Approximate values: calculated results with some random noise added.

Evaluating the E_seg (bulk → site) for the arsenic dopant replacing silicon at site 3 of atomic plane 2 (coordinated by 4 Si) at the interface between silicon and amorphous Ti0.33Si0.67, sample 4 with approximate r²SCAN (VASP, relaxed) gives -0.25 eV.
The electron injection barrier for a CaSi/Si(001) Schottky junction, with segregated In (remark: this method failed its lab check), according to approximate r²SCAN with HSE06 band edges, is 0.26 eV.
In the approximate r2SCAN description of Au migration by the interstitial mechanism in Al2O3 (R-3c, corundum, charge +1), the 3D migration barrier is 0.95 eV.
With exchange and correlation described by approximate HSE06, the partitioning energy (bulk Si0.75Ge0.25 minus bulk Si) for the lithium interstitial defect at the interface formed by Si0.75Ge0.25 on the (110) face of silicon (1.19×10¹⁴/cm²) (remark: the alloy is an ordered stand-in) is about -0.16 eV.
We report the approximate HSE06 highest transition state energy for dopant hopping for Ti-vacancy-assisted migration of Ti-site Y in rutile titanium(IV) oxide (q = -5) (remark: The guest and the vacancy have formal charges of one sign, so they may repel, and be kept together only by the definition) as about 1.78 eV.
The approximate HSE06 result for the metastable (1+/0) charge transition level above the VBM of Bi on Ge's site next to S on Ge's site in diamond-cubic Ge (Fd-3m) (remark: a level of Bi_Ge–S_Ge(0) may be missing) is 0.27 eV.
For the highest transition state energy for dopant hopping for N migration by the vacancy mechanism in Si (Fd-3m, diamond-cubic, on Si's site, paired with a vacancy of Si, charge -1, unpaired electrons: 2), the approximate r2SCAN value is about 2.58 eV.
Turning to Zr migration by the vacancy mechanism in Sc2O3 (Ia-3, bixbyite, on Sc's site, paired with a vacancy of Sc, charge -2), the approximate r2SCAN highest transition state energy for dopant hopping amounts to about 2.99 eV.
In the case of an As-on-Si substitution neighboring a Cl-on-C substitution in 4H-carborundum, the binding energy of the complex (positive means attraction) for neutral defects from approximate HSE06 is 2.2 eV.
Note on the ZnS1−xTex (x = 0.9375)/CdS1−xSex (x = 0.625) heterojunction on ZnS0.0625Te0.9375(001): valence band lineup (ZnS0.0625Te0.9375 measured from CdS0.375Se0.625) with approximate HSE06+SOC is about 0.76 eV.
Turning to Ti-vacancy-assisted migration of Ti-site Ag in TiN (titanium(III) nitride), the approximate r2SCAN 3D migration barrier amounts to about 3.47 eV.
The entry for B migration by the interstitial mechanism in TiO2 (P42/mnm, rutile, charge +3) records the approximate r2SCAN migration energy along [0 0 1] as about 0.92 eV.
For Pb in place of Ge or Si at the interface of Ge on Si(110) (1.59×10¹⁴ per cm²), approximate r2SCAN gives the shift in the band lineup of Ge with respect to Si as about -0.01 eV.
In this work, the (7+/5+) charge transition level below the CBM for a C-on-O substitution neighboring a Ta-on-Zr substitution in m-zirconium oxide (remark: the host may rearrange around C_O–Ta_Zr(+7); C_O–Ta_Zr(+7) may not be converged) at the approximate HSE06 level is about 3.2 eV.
Property: binding energy of the complex (positive means attraction) for Fermi energy at the conduction band edge; system: a Zr-on-Y substitution neighboring a vacancy on the O sublattice in bixbyite yttrium(III) oxide; approximate HSE06 value: 0.3 eV.
